formula  space group  theory  electron mass (in the ab plane) [m_e]
Mg3K2As2P4  P-6m2, No. 187  ML-DFT (r2SCAN)  0.46
PbPdMg2Cl12  R-3, No. 148  ML-DFT (r2SCAN)  5.3
MgGeSeO6  P312, No. 149  ML-DFT (r2SCAN)  0.42
HfCs2Br6  P-31m, No. 162  ML-r2SCAN+rVV10  3.2
HfY3Tl3S8  R-3m, No. 166  ML-r2SCAN+rVV10  0.67
Ag2CoWO10N2  P4_12_12, No. 92  ML-r2SCAN+U  7.0
InLi2KCl6  R-3, No. 148  ML-r2SCAN+rVV10  0.95
GaRbGeO4  P31c, No. 159  ML-DFT (r2SCAN)  0.41
BaZrV2O8  P-3  ML-DFT (r2SCAN)  1.33
Lu4C2SeS  I-4, No. 82  ML-DFT (r2SCAN)  0.31
AgCs3Se2  R-3c, No. 167  ML-r2SCAN+rVV10  0.48
TcCuAcO6  P312, No. 149  ML-r2SCAN+U  2.54